Estimated by a model fitted to DFT

When the first-neighbour pair formed by Te on the O sublattice and a single Si atom replacing Al in α-Al2O3 (R-3c) is calculated with estimated HSE06 (remark: shallow levels aren't counted), the energy of the -1/-2 transition above the valence band top is 7.68 eV. When C on O's site next to interstitial vanadium (V, which isn't a vacancy) in monoclinic HfO2 (P21/c) is calculated with ML-HSE06 hybrid DFT, the binding energy (C_O′′ + vanadiumᵢ× -> (C_O-vanadiumᵢ)′′, > 0 is attractive) is 0.73 eV. When B on Si's site next to interstitial Co in 4H-SiC (P63mc) is calculated with ML-HSE06, the binding energy (positive if they attract) (Fermi level at mid-gap) is 1.43 eV.